Estimated by a model fitted to DFT

Mg₂Sn(111) [Fm-3m] grown on CsN₃(110) [I4/mcm] by surrogate r2SCAN+rVV10 -> work of separation 0.26 J m⁻²
W₂B(211) [I4/mcm] grown on CuGaTe₂(103) [I-42d] by surrogate r2SCAN+rVV10 (remark: this method failed a lab check: work of separation) -> work of separation 2.26 J m⁻²
HfW₂(100) [Fd-3m] grown on Ga(001) [Cmce] by surrogate r2SCAN+rVV10 -> work of separation 4.01 J m⁻²
P-3m1 Sb2Te(0001) on P63/mmc MoSe2(0001) by surrogate r2SCAN+rVV10 (remark: this method failed a lab check: work of separation) -> work of separation 0.29 J m⁻²
Hf(0001) on Ta2O5(100) (B-type pentoxide structure) by surrogate r2SCAN+rVV10 (remark: this method failed a lab check: a work of adhesion's change between two substrates) -> work of separation 2.95 J m⁻²
LaS(100) [Fm-3m] grown on MnPd(001) [P4/mmm] by surrogate r2SCAN+rVV10 -> work of separation 2 J m⁻²
Mo(111) [Im-3m] grown on RhTe(10-10) [P6₃/mmc] by surrogate r2SCAN+rVV10 -> work of separation 2.79 J m⁻²
PrPt₂(100) [Fd-3m] grown on TaS₂(0001) [P6₃/mmc] by surrogate r2SCAN+rVV10 -> work of separation 1.97 J m⁻²
TaAs₂(10-1) [C2/m] grown on Cr₃Si(100) [Pm-3n] by surrogate r2SCAN+rVV10 -> work of separation 2.62 J m⁻²
BaSrTi₂O₆(110) [I4mm] [perovskite (100)] grown on SrZrO₃(010) [Pnma] by surrogate r2SCAN+rVV10 -> work of separation 3.07 J m⁻²
BaAg₅(10-10) [P6/mmm] grown on TbZn(110) [Pm-3m] by surrogate r2SCAN+rVV10 -> work of separation 1.89 J m⁻²
TiS₂(0001) [P-3m1] grown on Pb₃O₄(110) [Pbam] by surrogate r2SCAN+rVV10 -> work of separation 0.33 J m⁻²
Fm-3m Cu(100) on Fm-3m Au(110) by surrogate r2SCAN+rVV10 -> work of separation 2.82 J m⁻²
Na(111) [Im-3m] grown on LaS(100) [Fm-3m] by surrogate r2SCAN+rVV10 -> work of separation 0.45 J m⁻²
TiW(100) [Fd-3m] [bcc (100)] grown on CdO(100) [Fm-3m] by surrogate r2SCAN+rVV10 (remark: this method failed a lab check: work of separation) -> work of separation 4 J m⁻²
P63/mcm Zr5Si3(10-10) on P21/c Pd7Se2(001) by surrogate r2SCAN+rVV10 -> work of separation 4.05 J m⁻²
K(110) on RhSi(110) (FeSi structure) by surrogate r2SCAN+rVV10 (remark: this method has passed no lab check, and failed one on pairs that react) -> work of separation 1.28 J m⁻²
C2/m Zn2V2O7(021) on R3m RbIO3(11-20) by surrogate r2SCAN+rVV10 -> work of separation 0.6 J m⁻²
Pnma Ni2Ge(101) on Immm Li2PdO2(001) by surrogate r2SCAN+rVV10 (remark: this method failed a lab check: work of separation) -> work of separation 0.98 J m⁻²
Im-3m Fe(111) on Pm-3m LaSn3(111) by surrogate r2SCAN+rVV10 -> work of separation 2.5 J m⁻²
P63/mmc Mo2GaC(0001) on Im-3m Cr(100) by surrogate r2SCAN+rVV10 -> work of separation 4.3 J m⁻²
ZnSiN₂(010) [Pna2₁] grown on AlInN₂(010) [Pmc2₁] [wurtzite (10-10)] by surrogate r2SCAN+rVV10 -> work of separation 2.32 J m⁻²
CoGe(001) [C2/m] grown on ScSb(100) [Fm-3m] by surrogate r2SCAN+rVV10 -> work of separation 2.19 J m⁻²
Pbam Pb3O4(100) on Fm-3m Ar(100) by surrogate r2SCAN+rVV10 -> work of separation 0.14 J m⁻²
Im-3m Ta(111) on P63/mmc PdTe(10-11) by surrogate r2SCAN+rVV10 -> work of separation 3.62 J m⁻²
Tc(10-11) [P6₃/mmc] grown on Ni₃C(01-12) [R-3c] by surrogate r2SCAN+rVV10 -> work of separation 4.72 J m⁻²
Ta₅B₆(010) [Cmmm] grown on YbPd(110) [Pm-3m] by surrogate r2SCAN+rVV10 -> work of separation 3.71 J m⁻²
Fm-3m TaC(100) on P43212 Y2Ge2O7(001) by surrogate r2SCAN+rVV10 (remark: this method failed a lab check: work of separation) -> work of separation 1.39 J m⁻²
SrHfO₃(010) [Pnma] grown on Li₃TaO₄(001) [C2/c] by surrogate r2SCAN+rVV10 -> work of separation 2.43 J m⁻²
Co₂B(211) [I4/mcm] grown on CdSnP₂(101) [I-42d] by surrogate r2SCAN+rVV10 (remark: this method failed a lab check: work of separation) -> work of separation 2.25 J m⁻²
Li(110) [Im-3m] grown on KPrO₂(0001) [R-3m] by surrogate r2SCAN+rVV10 (remark: this method failed a lab check: work of separation) -> work of separation 0.29 J m⁻²
NdCd(110) [Pm-3m] grown on RhSi(110) [P2₁3] by surrogate r2SCAN+rVV10 -> work of separation 2.69 J m⁻²